Surrogate-model predictions

* hexagonal Re (10-10)/cubic ZrN (100) interface: estimated r2SCAN+rVV10 interfacial work of separation 3.2 J/m²